A fitted model's guesses (not simulated directly):

Calculations on the Ba3RaSc8O8(001) surface [C222_1, orthorhombic] with ML-GGA-PBEsol yield an E_surf of 0.6 J m-2.